Estimated by a model fitted to DFT

With ML-r2SCAN+rVV10, we obtain for TiN(001) on SrMoO4(001) (scheelite structure) (remark: this method failed a lab check: a work of adhesion's change between two substrates) a work of separation of 0.85 J/m².